Neural-network predictions for materials that may not exist (not first-principles results).

- BaB2C2 [Fddd]: ML-r2SCAN meta-GGA interband ε_2 at 2 eV 6.48